Machine-learning estimates for possibly hypothetical materials (not calculations).

Pt(111)/TiO2(110) (rutile structure) interface by ML-r2SCAN+rVV10 (remark: this method failed a lab check) -> interfacial cleavage energy 0.93 J/m²
Zr(0001)/ZnAl2O4(001) (spinel type) interface by ML-r2SCAN+rVV10 (remark: this method failed a lab check) -> interfacial cleavage energy 1.97 J/m²